Task: estimate the ML-r2SCAN+U result for orthorhombic Ti4Ge7MoF32 in Cmce, No. 64.
Answer: rigidity modulus 13.4 GPa

Task: estimate the ML-r2SCAN result for monoclinic Ni7ZnGd8O24 in P21/m, No. 11.
Answer: rigidity modulus 80 GPa

Task: estimate the ML-r2SCAN with HSE06 band edges result for Al on Be's site in Be4Te3Se in P-4m2 (remark: further charges may be stable).
Answer: transition level ε(+/0) measured from the VBM 2.41 eV

Q: What does ML-r2SCAN give for melt-quenched amorphous Co87Fe13 (remark: a learned potential made the glass)?
A: The ρ is 8.71 g/cc.

Q: What does ML-r2SCAN with HSE06's shift give for glassy 58.1Al2O3-32.4Y2O3-9.5ZrO2 (mol%) (remark: a learned potential made the glass; this method failed a lab check)?
A: The predicted Tauc band gap is 5.71 eV.

Task: estimate the ML-r2SCAN+rVV10 with HSE06 band edges result for cubic Co (110)/orthorhombic CaSO4 (010) (remark: this method failed a lab check).
Answer: n-type SBH 3.45 eV

Q: What does ML-r2SCAN+rVV10 with HSE06 band edges give for the KBr (110)–Ru (0001) interface?
A: The n-type SBH is 2.08 eV.

Q: What does ML-r2SCAN give for trigonal Ta2TmH7 in P-3c1, No. 165?
A: The rigidity modulus is 69 GPa.